Estimated by a model fitted to DFT

With ML-r2SCAN+rVV10, we obtain for Fd-3m LaMg2(100) on P4/nmm CaHBr(001) (remark: this method failed a lab check: work of separation) a work of separation of 0.28 J/m².

With ML-r2SCAN+rVV10, we obtain for Pm-3m Ba3SnO(100) on Fm-3m BaTe(100) (remark: this method failed a lab check: work of separation) a work of separation of 0.66 J/m².